# Output of a DFT surrogate for possibly hypothetical materials (not calculations)

ML-r²SCAN run on melt-quenched amorphous SiTaAlOx (Si:Ta:Al = 37:32:31) (remark: a learned potential made the glass) finished: form. energy = -2.97 eV atom⁻¹
ML-r²SCAN run on amorphous Se oxynitride with 28% N (remark: a learned potential made the glass) finished: form. energy = -1.09 eV atom⁻¹
ML-r2SCAN+D3 run on melt-quenched amorphous Ge–Si–Te–Se (32 at.% Ge, 8 at.% Si, 34 at.% Te and 26 at.% Se) (remark: a learned potential made the glass) finished: form. energy = -0.06 eV atom⁻¹
ML-r²SCAN run on melt-quenched amorphous TaSiAlOx (Ta:Si:Al = 54:42:4) (remark: a learned potential made the glass) finished: form. energy = -2.94 eV atom⁻¹
ML-r2SCAN+D3 run on melt-quenched amorphous Ga–Ge–Si–S (18 at.% Ga, 16 at.% Ge, 20 at.% Si and 46 at.% S) (remark: a learned potential made the glass) finished: form. energy = -0.35 eV atom⁻¹
ML-r²SCAN run on melt-quenched amorphous SiMgOx (Si:Mg = 86:14) (remark: a learned potential made the glass) finished: form. energy = -2.90 eV atom⁻¹
ML-r2SCAN+D3 run on melt-quenched amorphous Ga–Te–Se (26 at.% Ga, 58 at.% Te and 16 at.% Se) (remark: a learned potential made the glass) finished: form. energy = -0.20 eV atom⁻¹
ML-r²SCAN run on amorphous Si75Al14Y11 oxide (remark: a learned potential made the glass) finished: form. energy = -3.03 eV atom⁻¹
ML-r2SCAN+D3 run on melt-quenched amorphous Ge–Sb–Se (6 at.% Ge, 15 at.% Sb and 79 at.% Se) (remark: a learned potential made the glass) finished: form. energy = -0.04 eV atom⁻¹
ML-r2SCAN+D3 run on melt-quenched amorphous Sb–Te–Se (13 at.% Sb, 30 at.% Te and 57 at.% Se) (remark: a learned potential made the glass) finished: form. energy = 0.02 eV atom⁻¹
ML-r²SCAN run on melt-quenched amorphous Si-Y-Al-O-N (cation ratio Si:Y:Al = 62:19:19, N/(N+O) = 0.07) (remark: a learned potential made the glass) finished: form. energy = -2.97 eV atom⁻¹
ML-r²SCAN run on melt-quenched amorphous GeAlScOx (Ge:Al:Sc = 45:43:12) (remark: a learned potential made the glass) finished: form. energy = -2.68 eV atom⁻¹
ML-r²SCAN run on amorphous Al82Si15Ta3 oxide (remark: a learned potential made the glass) finished: form. energy = -3.08 eV atom⁻¹
ML-r²SCAN run on melt-quenched amorphous Si-Al-Ta-O-N (cation ratio Si:Al:Ta = 60:22:18, N/(N+O) = 0.36) (remark: a learned potential made the glass) finished: form. energy = -2.18 eV atom⁻¹
ML-r2SCAN+D3 run on melt-quenched amorphous Ge–Sb–Se–S (6 at.% Ge, 15 at.% Sb, 40 at.% Se and 39 at.% S) (remark: a learned potential made the glass) finished: form. energy = -0.05 eV atom⁻¹
ML-r²SCAN run on melt-quenched amorphous YSiAlOx (Y:Si:Al = 60:28:12) (remark: a learned potential made the glass) finished: form. energy = -3.47 eV atom⁻¹
ML-r²SCAN run on melt-quenched amorphous Si-Y-Sr-O-N (cation ratio Si:Y:Sr = 53:30:17, N/(N+O) = 0.32) (remark: a learned potential made the glass) finished: form. energy = -2.65 eV atom⁻¹
ML-r2SCAN+D3 run on melt-quenched amorphous Sb–Te–S (12 at.% Sb, 24 at.% Te and 64 at.% S) (remark: a learned potential made the glass) finished: form. energy = 0.03 eV atom⁻¹
ML-r2SCAN+D3 run on melt-quenched amorphous Ga–Al–Te–Se–S (15 at.% Ga, 14 at.% Al, 20 at.% Te, 4 at.% Se and 47 at.% S) (remark: a learned potential made the glass) finished: form. energy = -0.59 eV atom⁻¹
ML-r2SCAN+D3 run on amorphous Ge22Ga16Te62 (remark: a learned potential made the glass) finished: form. energy = -0.07 eV atom⁻¹
ML-r2SCAN+D3 run on melt-quenched amorphous Si–As–Se (5 at.% Si, 14 at.% As and 81 at.% Se) (remark: a learned potential made the glass) finished: form. energy = -0.02 eV atom⁻¹
ML-r²SCAN run on melt-quenched amorphous Si-Al-Ti-O-N (cation ratio Si:Al:Ti = 43:29:28, N/(N+O) = 0.15) (remark: a learned potential made the glass) finished: form. energy = -2.69 eV atom⁻¹
ML-r2SCAN+D3 run on amorphous As19Sb9Te41S31 (remark: a learned potential made the glass) finished: form. energy = 0.01 eV atom⁻¹
ML-r2SCAN+D3 run on melt-quenched amorphous Ge–As–Sb–Se (11 at.% Ge, 5 at.% As, 8 at.% Sb and 76 at.% Se) (remark: a learned potential made the glass) finished: form. energy = -0.07 eV atom⁻¹